# A fitted model's guesses for known or invented materials

Fm-3m NaCl(110) on F-43m TmNiSb(110) | ML-r²SCAN+rVV10 with HSE06 band edges (remark: 4f levels left out) | valence offset (film less substrate) -5.46 eV
film of PtP2(100) on WS2(0001) | ML-r²SCAN+rVV10 with HSE06 band edges | valence offset (film less substrate) -0.54 eV
film of XeF4(11-1) on InAs(111)A | ML-r²SCAN+rVV10 with HSE06 band edges | valence offset (film less substrate) -2.25 eV
P-3m1 Nd2O2Se(01-11) on P42/mnm MnF2(100) | ML-r²SCAN+rVV10 with HSE06 band edges (remark: 4f levels left out) | valence offset (film less substrate) 1.43 eV
film of LiF(100) on trigonal Si3N4(10-10) | ML-r²SCAN+rVV10 with HSE06 band edges | valence offset (film less substrate) -4.30 eV
film of ZnIn2Se4(100) on Pb2ZrTiO6(110) [perovskite (100)] | ML-r²SCAN+rVV10 with HSE06 band edges | valence offset (film less substrate) -1.22 eV
film of cubic ZrO2(110) on NaRhO2(0001) | ML-r²SCAN+rVV10 with HSE06 band edges | valence offset (film less substrate) -2.57 eV
P-3m1 CaMg2As2(10-11) on P63/mmc BaAgP(10-10), fit 2 | ML-r²SCAN+rVV10 with HSE06 band edges | valence offset (film less substrate) -0.66 eV